ML-DFT-r2SCAN gives Re8Co2Rh [C2/m] a density of 19 g/cm³.

ML-r²SCAN+rVV10 gives SrCuTe2 [I4/mmm] a reflectance (dip in reflectance) of 13 %.

ML-DFT-r2SCAN predicts that MgZnGe [Pnma] has a least unscreened plasma energy over polarisations of 2.7 eV.

ML-DFT-r2SCAN predicts that La10Mg4ScIn9 [P4mm] has a volume of 30 Å³ per atom.